Estimates from a network trained on simulations for real and hypothetical materials:

PtCoO₂/AlGaN₂ (101̄0) was studied in ML-r2SCAN meta-GGA, where its areal energy density of the interface equals -0.74 J/m².
Within ML-r2SCAN meta-GGA, Au₃In/Ge (001) is found to have an areal energy density of the interface of 0.46 J/m².
Within ML-r2SCAN meta-GGA, Re3B on Si(001) is found to have an areal energy density of the interface of 1.51 J/m².
NbAu2 on c-BN(110) was studied in ML-r2SCAN meta-GGA, where its areal energy density of the interface equals 3.69 J/m².
Within ML-r2SCAN meta-GGA, SrVO₃/ZnSe (110) is found to have an areal energy density of the interface of 0.04 J/m².
Within ML-r2SCAN meta-GGA, VPt3 on CdS(0001) is found to have an areal energy density of the interface of 1.04 J/m².
Nb₃Se₄/diamond (110) was studied in ML-r2SCAN meta-GGA, where its areal energy density of the interface equals 4.24 J/m².
WIr3 on In2AsP(001) was studied in ML-r2SCAN meta-GGA, where its areal energy density of the interface equals 1.16 J/m².
Within ML-r2SCAN meta-GGA, Hf₂Cu/GaN (0001̄) is found to have an areal energy density of the interface of -1.10 J/m².
MnB/InP (001) was studied in ML-r2SCAN meta-GGA, where its areal energy density of the interface equals 2.19 J/m².
Within ML-r2SCAN meta-GGA, RuO₂/BeTe (001) is found to have an areal energy density of the interface of -3.36 J/m².
Within ML-r2SCAN meta-GGA, MoRh₃/CdSe (0001) is found to have an areal energy density of the interface of 1.12 J/m².
Within ML-r2SCAN meta-GGA, Mo/InGaP₂ (110) is found to have an areal energy density of the interface of 0.98 J/m².
Within ML-r2SCAN meta-GGA, Ni₂In/6H-SiC (0001) is found to have an areal energy density of the interface of 0.71 J/m².
IrSi/O-terminated diamond (001) was studied in ML-r2SCAN meta-GGA, where its areal energy density of the interface equals -1.01 J/m².
Within ML-r2SCAN meta-GGA, TaS₂/GaN (101̄0) is found to have an areal energy density of the interface of 1.27 J/m².
ScNi₂Ga/Si (001) was studied in ML-r2SCAN meta-GGA, where its areal energy density of the interface equals 0.00 J/m².
Sc3RuC4 on H-terminated diamond(001) was studied in ML-r2SCAN meta-GGA, where its areal energy density of the interface equals 1.68 J/m².
GdSi/AlP (110) was studied in ML-r2SCAN meta-GGA, where its areal energy density of the interface equals -0.04 J/m².
NbPt₂/Si (001), with La segregated at the interface was studied in ML-r2SCAN meta-GGA, where its areal energy density of the interface equals -0.25 J/m².
Zr3Si2 on AlSb(110) was studied in ML-r2SCAN meta-GGA, where its areal energy density of the interface equals 0.88 J/m².
YPb₃/AlAs (001) was studied in ML-r2SCAN meta-GGA, where its areal energy density of the interface equals 0.09 J/m².
Within ML-r2SCAN meta-GGA, Ag₃Sb/AlGaSb₂ (001) is found to have an areal energy density of the interface of 0.50 J/m².
ZrNi2Ga on GaN(0001) was studied in ML-r2SCAN meta-GGA, where its areal energy density of the interface equals 0.98 J/m².